Learned estimates of DFT results for known or invented materials

Compound; Space group; Case; Method; Remark; Result
glassy Si0.55Al0.39Y0.06O1.08N0.463; -; -; ML-r²SCAN+rVV10; a learned potential made the glass; modulus of elasticity 142 GPa
β-Al1.25In0.25Ga0.5O3/β-AlGa0.5In0.5O3 interface, pseudomorphic on β-In0.25Ga1.75O3(−201); -; -; an ML model of a dielectric-dependent hybrid+SOC; this method failed a lab check; ΔE_v (β-Al1.25In0.25Ga0.5O3 relative to β-AlIn0.5Ga0.5O3) -0.30 eV
Cs3AlO3; No. 12; -; ML-HSE06; -; formation energy from the elements -1.91 eV/atom
Bi2PtTe; R-3m; (10-11) surface; ML-r²SCAN+rVV10; -; surface energy γ 0.59 J/m^2
In0.375Ga0.625As0.8125Sb0.1875/InAs interface, pseudomorphic on InAs(001); -; -; ML-HSE06+SOC; this method failed a lab check; ΔE_v (In0.375Ga0.625As0.8125Sb0.1875 relative to InAs) 0.31 eV
CsRbSiTeS2; No. 12; -; ML-HSE06; -; high-frequency relative permittivity 3.56
amorphous Ga0.9Zn0.1O1.45 on a monolayer WS2 substrate; -; -; ML-r²SCAN with hybrid band edges; "a learned potential made the glass; this method failed a lab check"; ΔE_c (Ga0.9Zn0.1O1.45 relative to WS2) -0.24 eV
AgBeGaS3; Cm; -; ML-r2SCAN; -; mean κ_lat at room temperature with no phonon–isotope scattering (r2SCAN phonon BTE) 4.3 W/(m·K)
V3Ir/CdS(10-10) Schottky junction; -; -; ML-r2SCAN; -; interfacial energy 1.13 J/m^2
InGaAs2(100) [zincblende (110)] covered by DyH2(111); -; -; ML-r²SCAN+rVV10 with HSE06 band edges; "this method failed a lab check; 4f levels left out"; Schottky barrier height for electrons -0.08 eV
Ga0.0625In0.9375As/In0.4375Al0.375Ga0.1875Sb interface, pseudomorphic on InSb(110); -; -; ML-HSE06+SOC; this method failed a lab check; ΔE_v (In0.9375Ga0.0625As relative to In0.4375Al0.375Ga0.1875Sb) -0.17 eV
C12H16AuNO2S; No. 4; -; ML-r²SCAN+rVV10; -; estimated band gap E_g 3.54 eV
BiGeTaO6; No. 149; -; ML-r²SCANh; without LO-TO splitting; top zone-centre optical mode 757 1/cm
Sn0.125Ge0.875/Mg0.3125Hg0.6875Se interface, pseudomorphic on Ge(110); -; -; ML-HSE06+SOC; this method failed a lab check; ΔE_v (Ge0.875Sn0.125 relative to Hg0.6875Mg0.3125Se) 1.00 eV
glassy 45SiO2–30HfO2–25BaO (mol%); -; -; ML-r²SCAN+rVV10; a learned potential made the glass; density ρ 5.12 g cm⁻³
In0.25Ga0.75As0.6875Sb0.3125/In0.625Al0.375As0.5Sb0.5 interface, pseudomorphic on InP(001); -; -; ML-HSE06+SOC; this method failed a lab check; ΔE_c (In0.625Al0.375As0.5Sb0.5 relative to In0.25Ga0.75As0.6875Sb0.3125) 0.40 eV
Bi(0001) on LaAlO3(11−20) (rhombohedral perovskite structure); -; -; ML-r²SCAN+rVV10 with HSE06 band edges; -; Schottky barrier height for electrons 1.85 eV
PbHf0.25Sn0.75O3/KTa0.5Nb0.5O3 on BaZr0.25Ti0.75O3(001); -; -; an ML model of a dielectric-dependent hybrid+SOC; this method failed a lab check; ΔE_c (KTa0.5Nb0.5O3 relative to PbHf0.25Sn0.75O3) -0.67 eV
amorphous Zr0.8Sc0.2O1.9 on GaN; -; -; ML-r²SCAN with hybrid band edges; "a learned potential made the glass; this method failed a lab check"; ΔE_c (Zr0.8Sc0.2O1.9 relative to GaN) 1.39 eV
K2LiCrH6; No. 225; -; ML-r2SCAN; -; effective mass of electrons 0.98 mₑ
Ba3CaSb2Te9; Pnnm; Ca on Ba's site, in the growth that favours it most; ML-r²SCAN with HSE06 band edges; further charges may be stable; defect formation energy E^f for a mid-gap Fermi level 0.32 eV
Au2O(SeO3)2; No. 32; -; ML-GW (G0W0@r²SCAN); -; estimated band gap E_g 3.19 eV
glassy 83Al2O3–17In2O3 (mol%); -; -; ML-r²SCAN+rVV10; a learned potential made the glass; modulus of elasticity 150 GPa
ordered Mg0.6Zn0.4Te (101); No. 119; from the bulk band edges; ML-r²SCAN+rVV10; -; valence band maximum below the vacuum level 5.81 eV
C2/c Pd5B2(100) on R-3c LaAlO3(11-20); -; -; ML-r²SCAN+rVV10 with HSE06 band edges; this method failed a lab check; Schottky barrier height for electrons 1.69 eV
Cu2HgSiSe4(010) grown on TaBO4(110); -; -; ML-r²SCAN+rVV10; this method failed a lab check; W_sep 0.31 J/m^2
La5In2Ga2As2Rh5 (11-20); No. 160; -; ML-r2SCAN; -; surface energy γ 1.08 J/m^2
MgS0.5625Te0.4375/ZnTe on InAs(001); -; -; ML-HSE06+SOC; this method failed a lab check; ΔE_c (ZnTe relative to MgS0.5625Te0.4375) 0.06 eV
Ni3B/F-terminated diamond(001) Schottky junction; -; -; ML-r2SCAN; -; interfacial energy -1.88 J/m^2
CoTi7O16 (001); No. 11; -; ML-r2SCAN; -; surface energy γ 0.86 J/m^2
LiCuAl2S4; No. 82; -; ML-r²SCAN, without spin-orbit coupling, over all directions; -; effective mass of electrons 0.44 mₑ
Ge2As2Te5(0001) on an Y3GaO6(110) substrate; -; -; ML-r²SCAN+rVV10 with HSE06 band edges; -; ΔE_v (Ge2As2Te5 relative to Y3GaO6) 1.77 eV